Estimates only: a machine-learned model predicted what each named method would give, and no value below is a calculation or measurement. Some random noise has been added.

Q: What is the surrogate HSE06 total binding energy (energy released on assembling the neutral cluster from isolated neutral defects) for a vacancy decorated with two Bi and two Si on adjacent substitutional sites in germanium? A: about 3.5 eV.
Estimated defect-pair binding energy for the first-neighbour pair formed by vanadium substituting for Ge and a single Pt interstitial in Ge (Fd-3m) (remark: all defects neutral) (surrogate HSE06): 1.3 eV.
The surrogate r2SCAN prediction for the best-site segregation energy of interstitial Sc at the buried interface of Y3Ge5-covered Si(111) (remark: an idealized interface) is -0.19 eV.
For Si containing a single vanadium interstitial attached to a vacancy with one In on neighbouring lattice sites, the surrogate HSE06 trapping energy (energy released when the neutral cluster binds one more neutral interstitial) is about 2.42 eV.
Property: interface segregation energy (lowest-energy interface site minus semiconductor bulk site); system: the Ru_i defect at the plane of contact between Au and Ge(001) (remark: an idealized interface); surrogate r2SCAN value: about -1.3 eV.
The surrogate r2SCAN value of the segregation energy for interstitial Pt at the interface that Si(110) forms with Sr5Ge3 (remark: an idealized interface) is -2.89 eV.
Result for TiO2 (P42/mnm) containing a single Co interstitial and an empty Ti lattice site as nearest neighbours, surrogate HSE06 level, neutral complex binding energy: 7.1 eV.
The entry for the B_Si substitutional defect at the interface of Si(001) with an overlayer of NiZn (relaxed from COD 1538139) (remark: an idealized interface) records the surrogate r2SCAN interfacial segregation energy (energy at the preferred interface site, taking the semiconductor interior as zero) as -0.50 eV.
[surrogate r2SCAN] The segregation energy (best interface site versus semiconductor bulk, negative values favour pile-up) for the Cr_i defect at the boundary between Si(001) and a film of Hf4CuSi4 (remark: an idealized interface) is -2.5 eV.
Surrogate HSE06 | Sr on the Si sublattice immediately neighbouring N at an interstitial site in Si3N4 (P63/m) | binding energy (neutral pair relative to its separate neutral parts, positive if bound) | about 3.8 eV
The surrogate r2SCAN prediction for the segregation energy (best interface site versus semiconductor bulk, negative values favour pile-up) of interstitial F at the interface between Cr3Ge and SiGe(001) (remark: an idealized interface) is about -1.6 eV.
Turning to Pt(111)/rhombohedral trifluoride-type AlF3(01-12) with 1.2e15 Ti atoms per square centimetre between film and substrate (remark: not checked against measurements), the surrogate r2SCAN relaxed interfacial work of separation amounts to about 0.7 J/m2.
